Estimated by a model fitted to DFT

| Compound | Case | Functional | Remark | Location of ε(-1/-2) above the valence band edge [eV] |
|---|---|---|---|---|
| bulk 2H-WS2 | complex of the Sr-on-W substitution and a single Se atom replacing S at nearest-neighbour separation | surrogate HSE06 | shallow levels aren't counted | 0.78 |